Values estimated by a neural network for known or invented materials (not first-principles results)

compound & space group & case & functional & remark & result \\
\hline
a-Al0.62Si0.21Ge0.17O1.69 & - & - & ML-r²SCAN+rVV10 & a learned potential made the glass & formation energy per atom (E_form) -2.85 eV/atom \\
amorphous Hf41B30Si26Sr3 oxide & - & - & ML-r²SCAN with HSE06's shift & a learned potential made the glass; this method failed a lab check & predicted Eg (Tauc) 6.02 eV \\
Mg3Zn4HgS8 & Pmc21 & - & ML-r²SCAN+rVV10 & - & electron effective mass m* 0.256 m0 \\
Ge2P2Se6 & #14 & P vacancy (V_P), at the chemical potential limit most favorable to the defect & ML-r²SCAN+rVV10 with HSE06 band edges & further charges may be stable & formation energy (EF = Eg/2) 1.40 eV \\
O12Sc6U & #148 & (21-31) face, from the bulk band edges & ML-HSE06 & - & E_vac − E_VBM 7.61 eV \\
Ag2F2O6Se2Zr & #64 & Al atom occupying a Zr lattice site (Al_Zr) & ML-r²SCAN with HSE06 band edges & further charges may be stable & acceptor level (−/0) above Ev 1.14 eV \\
a-In0.46Ga0.36Al0.1Zn0.08O1.46 & - & - & ML-r2SCAN & a learned potential made the glass & static relative permittivity 13.5 \\
crystalline Nb3ZrC4 on amorphous Al2O3 & - & - & ML-r2SCAN & a learned potential made the glass & work of separation with slabs frozen at the interface geometry 1.26 J m-2 \\